Read every value below as a machine-learned estimate of what the stated method would give, not as a calculation or measurement. Some random noise has been added.

With ML-estimated r2SCAN, the best-site segregation energy for Be occupying one Si site at the interface between amorphous Al2Ti2O7 and Si(001) (remark: an idealized interface; a learned potential made the glass) is -1.0 eV.
Our ML-estimated r2SCAN estimate of the segregation energy (negative when the best interface site is more stable than a site inside the semiconductor) for the Zn-on-Si substitution at the interface between Lu and Si(110) (remark: an idealized interface) is -2.21 eV.
Going by ML-estimated r2SCAN, the segregation energy (best interface site versus semiconductor bulk, negative values favour pile-up) for the Fe interstitial where TaRu meets Si(111) (remark: an idealized interface) should be -2.16 eV.
Using ML-estimated r2SCAN, we find that the interface segregation energy for an extra H atom between lattice sites located at the Si(001)/Ni boundary (remark: an idealized interface) is -1.4 eV.
As for a single Au interstitial where Ni3Si meets Ge(111) (remark: an idealized interface), the best-site segregation energy with ML-estimated r2SCAN comes out at -2.6 eV.
We report the ML-estimated r2SCAN interfacial segregation energy for the Li_i defect located at the Si(001)/amorphous SiO1.22N0.52 boundary (remark: an idealized interface; a learned potential made the glass) as -1.1 eV.
As for the Na_i defect in the interfacial region of TiAl/Si(001) (remark: an idealized interface), the interface segregation energy with ML-estimated r2SCAN comes out at -0.9 eV.
According to ML-estimated r2SCAN, the segregation energy (dopant energy at the best interface site minus that inside the semiconductor) for an interstitial Ag atom where Cr3Si meets Si(001) (remark: an idealized interface) equals -2.1 eV.
Estimated interfacial dopant segregation energy for a single H interstitial where Gd3Si5 (AlB2 type with ordered vacancies) meets Si(110) (remark: an idealized interface) (ML-estimated r2SCAN): -1.3 eV.
ML-estimated r2SCAN | the Yb3Ge5/Si(111) interface with a single Mg atom replacing Si (remark: an idealized interface) | interface segregation energy (lowest-energy interface site minus semiconductor bulk site) | -1.6 eV
In ML-estimated r2SCAN, the dopant segregation energy (positive if the dopant prefers the semiconductor interior to every interface site) associated with the Al-on-Si substitution at the interface between PtGe and Si(111) (remark: an idealized interface) is -2.09 eV.
The table lists the ML-estimated r2SCAN bulk-to-interface segregation energy for the N-on-Si substitution at the interface that Si(110) forms with NiGe (remark: an idealized interface) as -2.0 eV.
As for Sn on a host lattice site located at the Si(111)/ScPd3 boundary (remark: an idealized interface), the best-site segregation energy (interface minus semiconductor interior) with ML-estimated r2SCAN comes out at -0.18 eV.
This section concerns S on the Ge sublattice at the TaGe2/Ge(111) interface (remark: an idealized interface), whose interface segregation energy (lowest-energy interface site minus semiconductor bulk site) in ML-estimated r2SCAN is -3.08 eV.
For the interface segregation energy for Al occupying one Si site sitting between the FeCo2Si (Heusler type) film and the Si(110) surface (remark: an idealized interface), the ML-estimated r2SCAN value is -1.8 eV.
